At the ML-r2SCAN+rVV10 level, Li3N (Fm-3m) shows a shear modulus of 45 GPa.
According to ML-r2SCAN+rVV10, Cu2Cd3Zn4GeSe10 (Pmm2) has a shear modulus of 21 GPa.